orthorhombic Ca2H3F (No. 26) | ML-r²SCAN | hole effective mass: 1.45 m0
triclinic Ga4Ba2Se4S3O (No. 2) | ML-r²SCAN+rVV10 | hole effective mass: 1.81 m0
KScTiO4 (P63/m) | ML-r²SCAN+rVV10, averaged at 300 K | ⟨mh*⟩: 4.8 m0
triclinic VSrF6 (No. 2) | ML-r²SCAN+U | hole effective mass: 18.1 m0
triclinic ZnCa3F8 (No. 1) | ML-r²SCAN | hole effective mass: 9.3 m0
monoclinic Hf3GeNbO18As3 (No. 8) | ML-r²SCAN | hole effective mass: 5.5 m0
Rb4UPa3Te2S26 (Im-3m) | ML-r²SCAN+rVV10 | hole effective mass: 1.83 m0
Ca23Hf4TaO32 (Cmmm) | ML-r²SCAN | hole effective mass: 8.1 m0
trigonal Mn7MgTe2IO22 (No. 149) | ML-r²SCAN+U | hole effective mass: 6.6 m0
monoclinic FeBeTa2C6O22 (No. 14) | ML-r²SCAN | hole effective mass: 10.9 m0
monoclinic C15H13NO (No. 9) | ML-r²SCAN | hole effective mass: 9.3 m0
triclinic Sn3Ni3ZrB6TeO19 (No. 1) | ML-r²SCAN | hole effective mass: 8.7 m0
RaPt(CN)4·4H2O (C2/c) | ML-r²SCAN+rVV10 | hole effective mass: 0.95 m0
DyGaI3Br (C2/m) | ML-r²SCAN+rVV10 | hole effective mass: 0.89 m0
C27H20F2O3 (P1) | ML-r²SCAN+rVV10 | hole effective mass: 12.9 m0
hexagonal germanium(IV) nitride (No. 176) | ML-r²SCAN, averaged at 300 K, over all directions | ⟨mh*⟩: 1.53 m0
triclinic K2PdN2O4Cl2 (No. 2) | ML-r²SCAN | hole effective mass: 7.5 m0
monoclinic Mg3Zn2O8 (No. 12) | ML-r²SCAN+U | hole effective mass: 2.68 m0
trigonal Y3HO3ClF (No. 164) | ML-r²SCAN+rVV10 | hole effective mass: 2.69 m0
NbCdFe10O16 (Cm) | ML-r²SCAN+U | hole effective mass: 11.7 m0
rhombohedral PuBiLi2O6 (No. 148) | ML-r²SCAN | hole effective mass: 2.03 m0
gadolinium chromate(V) zircon | ML-r²SCAN+U | hole effective mass: 4.5 m0
monoclinic KNa5P2O8 (No. 4) | ML-r²SCAN | hole effective mass: 19.6 m0
monoclinic Sn4Na4Se3S3 (No. 11) | ML-r²SCAN | hole effective mass: 0.59 m0
TlGdTi2O6 (Pmn21) | ML-r²SCAN | hole effective mass: 1.13 m0
monoclinic BiNa2SbTe4 (No. 10) | ML-r²SCAN+rVV10 | hole effective mass: 0.71 m0
orthorhombic SnAg2Te2S (No. 36) | ML-r²SCAN+rVV10 | hole effective mass: 0.76 m0
monoclinic ZnSrTeO5 (No. 15) | ML-r²SCAN | hole effective mass: 2.99 m0
Bi4Pd3I4Br6 (C2) | ML-r²SCAN+rVV10 | hole effective mass: 1.72 m0
Mg12Ni5Ti2O21 (C2) | ML-r²SCAN | hole effective mass: 7.1 m0
Ag2Ga2S3Se (C2) | ML-HSE06 with spin-orbit coupling where it matters, averaged at 300 K, over all directions | average hole effective mass (HSE06): 0.86 m0
tetragonal InNiLiF6 (No. 102) | ML-r²SCAN+U | hole effective mass: 16.5 m0